At the ML-r2SCAN+rVV10 level, monoclinic Y8MgP4Au3 (C2/m, no. 12) shows a ħω of the lowest plasmon of 13.7 eV. According to ML-r2SCAN, PtAuGe (P4/nmm) has an interband ε2 at 2 eV of 18.8. At the ML-r2SCAN shifted to the HSE06 gap level, Al4Ga2SF24 (P2/c) shows an Abbe number Vd of 111. At the ML-r2SCAN+rVV10 level, Fm-3m Ir(100) on Pnma Sr2Ge(001) shows a shortest interatomic distance across the interface of 2.50 Å. According to ML-r2SCAN, monoclinic K3Mg2AsO6 (C2/m, no. 12) has a CB1–CB2 separation of 2.96 eV. At the ML-r2SCAN+rVV10 shifted to the HSE06 gap level, trigonal Pb2TeCl2 (P-3m1, no. 164) shows a photon energy hν at the 10 per micron onset of direct absorption of 2.92 eV. At the ML-r2SCAN+rVV10 level, monoclinic lanthanum sulfide bromide (LaSBr) (P21/c, no. 14) shows a predicted direct band gap with SOC of 3.15 eV. According to ML-r2SCAN shifted to the HSE06 gap, RbCa2SiBO6 (C2/m) has an α_direct at λ = 589 nm of 0.0 per μm. According to ML-r2SCAN+rVV10, cubic Rb3AsSe4 (I-43m, no. 217) has a predicted min. direct gap of 1.49 eV. At the ML-r2SCAN level, tetragonal Cu7Ag (P4/mmm, no. 123) shows a largest sphere-integrated spin magnetisation of 0.42 μ_B. According to ML-r2SCAN, tetragonal VPt12Al3 (P4/mmm, no. 123) has a ħω of the lowest plasmon of 23.0 eV. According to ML-r2SCAN, NiSbS2 (P3m1) has a σ_abs/V for a small spherical nanoparticle in water at λ = 700–1350 nm of 6.80 μm²/μm³. At the ML-r2SCAN level, Cr2B3 (Cmcm) shows an elastic stiffness constant C33 of 499 GPa. According to ML-r2SCAN with HSE06 band edges, Be_{B} in orthorhombic strontium metaborate (SrB2O4) (Pbcn, no. 60) (at the defect's most favorable μ limit) (remark: further charges may be stable) has a formation energy (charge 0, Fermi level at VBM) of 2.54 eV. According to ML-r2SCAN+rVV10, amorphous Si0.47La0.38P0.15O1.885 (remark: a learned potential made the glass) has an average coordination number of the cations of 5.27. At the ML-r2SCAN level, La2(CN2)S2 (C2/m) (at 300 K) shows a CV per unit volume of 1.59 MJ/(m³ K).